{"formula": "Pd(110) contact to ML Sb₂Te₃", "xc": "ML-r2SCAN+rVV10 with HSE06 band edges", "remark": "this method failed a lab check", "n-type SBH [eV]": 0.07}
{"formula": "a-Lu₀.₆₂Al₀.₃₈O₀.₈₈N₀.₄₁", "xc": "ML-r2SCAN with HSE06's shift", "remark": "a learned potential made the glass; this method failed a lab check", "estimated band gap energy by the Tauc method [eV]": 3.82}
{"formula": "amorphous Sb24Ga10S66", "xc": "ML-r2SCAN+D3", "remark": "a learned potential made the glass", "formation energy E_f [eV per atom]": -0.26}
{"formula": "tetragonal RhRu₄", "sg": "I4/m", "case": "(121) surface", "xc": "ML-r²SCAN", "surface energy γ [J m-2]": 2.61}
{"formula": "monoclinic ZnGa₃SnN₅", "sg": "P2₁", "xc": "ML-DD-r2SCANH with spin-orbit coupling", "estimated band gap [eV]": 2.50}
{"formula": "CoZn2In", "sg": "P21", "xc": "ML-r²SCAN", "ωp [eV]": 2.15}
{"formula": "Ca₂Si(100) [Pnma]/TiS₃(001) [P2₁/m] interface", "xc": "ML-r2SCAN+rVV10 with HSE06 band edges", "Ev(film) - Ev(substrate) [eV]": 0.60}
{"formula": "rhombohedral K₂TlInO₄", "sg": "R-3m", "case": "(01-18) surface", "xc": "ML-r²SCAN", "surface energy γ [J m-2]": 0.54}